Surrogate-model predictions for possibly hypothetical materials (not simulated directly)

[ML-r2SCAN+rVV10] orthorhombic Sc2S3 (001) on top of orthorhombic LaFeO3 (100) (remark: this method failed a lab check): work per unit area to separate the interface into two free surfaces = 1.42 J/m^2
[ML-r2SCAN+U] RhMg30VO32 (rhodium magnesium vanadium oxide) (P1): conduction-band effective mass = 22.6 m₀
[ML-r²SCAN] Mg8VZn3Ir4 intermetallic (P4/mmm): shear elastic modulus = 52 GPa
[ML-r²SCAN] MnCu2O4 (manganese copper oxide) (C2): static dielectric constant ε0 = 15.2
[ML-r2SCAN+rVV10] SrSn2Cl6·5H2O (C2/c): hole effective mass = 6.3 m₀
[ML-r2SCAN+rVV10] Na2LaNbO5 (P4/nmm): compression modulus = 86 GPa
[ML-r2SCAN+rVV10] Sb2OS2 (antimony oxysulfide) (P4/nmm), (001) face: E_vac − EF = 4.49 eV
[ML-DD-RSH-CAM with spin-orbit coupling] Y2(SiN2)3 (C2/m): predicted E_gap = 4.31 eV
[ML-r2SCAN+rVV10] Al7In4AsP12 (Cmc21), temperature: 300: directionally averaged lattice thermal conductivity κl at room temperature for a monoisotopic composition (Peierls–Boltzmann equation, r2SCAN) = 10.4 W/(m K)
[ML-HSE06 with spin–orbit coupling] In0.9375Ga0.0625As/Al0.75Ga0.25Sb heterojunction, coherently strained to (001)-oriented InP (remark: this method failed a lab check): barrier height for electrons going from In0.9375Ga0.0625As to Al0.75Ga0.25Sb = 1.05 eV
[an ML model of a dielectric-dependent hybrid with spin–orbit coupling] β-AlGaO3/β-Al0.75In0.25GaO3 heterojunction, coherently strained to (010)-oriented β-Al0.5Ga1.5O3 (remark: this method failed a lab check): barrier height for holes going from β-AlGaO3 to β-Al0.75In0.25GaO3 = -0.04 eV
[ML-HSE06] (100) Ag2HgSnTe2S2 surface (C2), from the bulk band edges: E_vac − E_VBM = 5.32 eV
[ML-r²SCAN] amorphous Co81H19 at 2.066 g/cm³ (remark: a learned potential made the glass): static relative permittivity = 13.5
[ML-r²SCAN] YCu2/Si (111) Schottky contact, with interfacial B: interface energy E_int = -0.11 J/m^2
[ML-r²SCAN] CsAuSiSe3 (C2/m), (110) surface: OH adsorption energy (r2SCAN) = 0.83 eV
[ML-PBEsol with spin–orbit coupling] HfTc2Sb (hafnium technetium antimonide) (Fm-3m): bulk resistivity at room temperature = 21.2 μΩ-cm